## Sn22As19Sb21Te38 glass
ML-r²SCAN+rVV10 results
remark: a learned potential made the glass
formation energy: 0.00 eV/atom

## Al0.63Si0.33B0.04O1.253N0.275 glass
ML-r²SCAN+rVV10 results
remark: a learned potential made the glass
formation energy: -2.71 eV/atom

## 88Ga2O3-12La2O3 glass (mol%)
ML-r²SCAN+rVV10 results
remark: a learned potential made the glass
formation energy: -2.24 eV/atom

## 54.6ZnO-34GeO2-8.2SiO2-3.1Ga2O3 glass (mol%)
ML-r²SCAN+rVV10 results
remark: a learned potential made the glass
formation energy: -1.81 eV/atom

## As49Te26Sb25 glass
ML-r²SCAN+rVV10 results
remark: a learned potential made the glass
formation energy: 0.09 eV/atom

## 60.2TiO2-32.3HfO2-7.5Ga2O3 glass (mol%)
ML-r²SCAN+rVV10 results
remark: a learned potential made the glass
formation energy: -3.29 eV/atom

## amorphous La46Hf33Ge21 oxide
ML-r²SCAN+rVV10 results
remark: a learned potential made the glass
formation energy: -3.36 eV/atom

## 54ZnO-24WO3-22SiO2 glass (mol%)
ML-r²SCAN+rVV10 results
remark: a learned potential made the glass
formation energy: -2.16 eV/atom

## Si38Sn26Sb36 glass
ML-r²SCAN+rVV10 results
remark: a learned potential made the glass
formation energy: 0.16 eV/atom

## C42B19N39 glass (3.011 g/cm3)
ML-r²SCAN+rVV10 results
remark: a learned potential made the glass
formation energy: -0.21 eV/atom

## Si0.79Y0.13Hf0.08O0.774N0.774 glass
ML-r²SCAN+rVV10 results
remark: a learned potential made the glass
formation energy: -2.12 eV/atom

## 31.9Y2O3-51.9SiO2-16.3Li2O glass (mol%)
ML-r²SCAN+rVV10 results
remark: a learned potential made the glass
formation energy: -3.33 eV/atom

## 67.9SiO2-23.5Al2O3-8.6CaO glass (mol%)
ML-r²SCAN+rVV10 results
remark: a learned potential made the glass
formation energy: -3.08 eV/atom

## 79.5ZnO-10.8Ga2O3-9.6In2O3 glass (mol%)
ML-r²SCAN+rVV10 results
remark: a learned potential made the glass
formation energy: -1.67 eV/atom

## amorphous Ta67W19Al14
ML-r2SCAN results
remark: a learned potential made the glass
formation energy: 0.12 eV/atom

## Ta0.83Ca0.1Mg0.07O0.711N1.023 glass
ML-r²SCAN+rVV10 results
remark: a learned potential made the glass
formation energy: -2.03 eV/atom